Estimates, from a fitted model

Columns: ML-estimated refractive index n; ML-estimated thermal conductivity [W/mK]; ML-estimated band gap [eV]; ML-estimated formation enthalpy [eV per atom]; ML-estimated static permittivity
Fm-3m NaRb2TiF6: 1.43, 1.41, 3.1, -3.4, 7.1
FeH$_{4}$CF$_{3}$: 1.49, 1.96, 4.4, -1.2, 4.7
SnI$_{0.6}$O$_{1.4}$: 2.35, 2.44, 2.4, -1.5, 17
AgBSe$_{3}$O$_{8}$: 1.87, 1.22, 3.7, -1.1, 10
TaHO$_{3}$: 2.20, 5.2, 4.1, -2.5, 48
LiZnIO4: 1.84, 1.06, 4.0, -1.3, 8
Cs$_{4}$K$_{3}$Hg$_{2}$I$_{3}$O$_{13}$: 1.75, 0.52, 3.5, -1.2, 8
Ca$_{3}$Cr$_{2}$(MoO$_{4}$)$_{3}$: 2.32, 5.4, 1.0, -2.6, 13
Ba6In2Sn4O17: 2.03, 4.18, 3.4, -2.5, 19
rubidium sodium iron chloride (Rb$_{3}$NaFeCl$_{6}$): 1.59, 0.81, 3.2, -1.9, 6.1
KNaAlNbO$_{5}$: 1.76, 1.91, 4.6, -2.8, 10
tricalcium diphosphide (Ca$_{3}$P$_{2}$): 2.71, 3.87, 1.7, -1.3, 14
rubidium strontium tungsten oxide (Rb$_{2}$Sr$_{2}$W$_{3}$O$_{12}$): 1.82, 1.24, 4.2, -2.6, 12
praseodymium yttrium oxide (PrYO$_{3}$): 2.07, 2.38, 5.3, -3.8, 23
Zn0.9Fe0.1Al2O4: 1.77, 9.4, 4.8, -3.0, 9
As$_{6}$Se: 4.07, 5.6, 0.9, -0.01, 24
BaZnC$_{2}$O$_{6}$: 1.71, 1.95, 5.4, -2.1, 9
lithium magnesium molybdenum oxide (Li$_{6}$MgMo$_{4}$O$_{16}$): 1.78, 2.38, 4.1, -2.3, 6.8
orthorhombic C$_{2}$SI$_{2}$NF (P2$_{1}$2$_{1}$2$_{1}$, orthorhombic): 2.03, 1.18, 2.8, -0.06, 5.3
AlIO: 1.93, 4.02, 4.8, -2.2, 6.5
PbI$_{2}$F$_{8}$: 1.68, 0.58, 3.5, -1.6, 8
lithium vanadium mercury fluoride (LiV$_{3}$Hg$_{3}$F$_{19}$): 1.61, 0.93, 2.8, -2.5, 7.3
Pb$_{2}$CI$_{2}$O$_{3}$: 2.31, 0.79, 3.2, -1.1, 22
KV2AlO7: 1.87, 2.27, 2.8, -2.6, 9